Surrogate-model predictions for known or invented materials:

cubic LuNiSb(110)/rhombohedral CaCN2(11-20) heterointerface / ML-r2SCAN+rVV10 with HSE06 band edges / valence offset (film less substrate): 2.9 eV
cubic BaSnO3(110)/orthorhombic Ca3AsN(110) heterointerface / ML-r2SCAN+rVV10 with HSE06 band edges / valence offset (film less substrate): -3.1 eV
cubic BaO(100)/cubic SrSnO3(100) heterointerface / ML-r2SCAN+rVV10 with HSE06 band edges / valence offset (film less substrate): 0.5 eV
tetragonal ScPO4(100)/tetragonal BaCu2O2(001) heterointerface / ML-r2SCAN+rVV10 with HSE06 band edges / valence offset (film less substrate): -3.2 eV